Task: estimate the ML-r²SCAN+D3 result for As35Ga26S29Te10 glass (remark: a learned potential made the glass).
Answer: predicted electronic band gap ignoring tail states 1.58 eV

Task: estimate the ML-r²SCAN with HSE06 band edges result for thulium incorporated on the copper sublattice in Cu1 Ga1 Se2 in I-42d (remark: further charges may be stable; 4f levels left out).
Answer: trap level Et − Ev (1+/0) 1.27 eV

Task: estimate the ML-r²SCAN+rVV10 with HSE06 band edges result for I4/mmm BaO2(001) on P-3m1 AgScSe2(10-12), fit 2.
Answer: valence band offset ΔEv (positive if lower in AgScSe2) -1.55 eV

Q: What does ML-r²SCAN give for Cs3 Cu2 Ge1 Se8 Te14 Zn1 in C2/m?
A: The modulus of rigidity is 7.1 GPa.